None of the values below was calculated or measured; each is a machine-learned estimate of what the named method would yield. Some random noise has been added.

Method: ML-r2SCAN+rVV10; property: relaxed work of adhesion; structure: the Mg(0001)/W-ended W2B(001) (CuAl2 structure) interface with 3.2 S atoms per square nanometre (remark: this method has passed no lab check, and failed one on pairs that react); value: 1.92 J/m².
The entry for Cr(110)/TaN(110) (rock salt structure) with 13.5 atoms of Cl per square nanometre between film and substrate (remark: not checked against measurements) records the ML-r2SCAN relaxed film-substrate work of separation as 2.53 J/m2.
For the Pd(111)/ZrO2(111) (baddeleyite structure) junction incorporating C at a coverage of 3/4 ML (remark: this method failed a lab check: a work of adhesion's change between two substrates), we find the ML-r2SCAN+rVV10 separation energy per unit area (after relaxation, impurity kept on the side that minimizes the energy) to be 1.0 J/m².
Based on ML-r2SCAN+rVV10, the relaxed work of separation (cost per unit area of detaching the film, with the impurity on the more favourable face) for Cu(111) in contact with CaO(001) (rock salt structure) across an interface containing N at 8.8 atoms per nm² (remark: this method failed a lab check: a work of adhesion's change between two substrates) is estimated at about 0.3 J/m2.
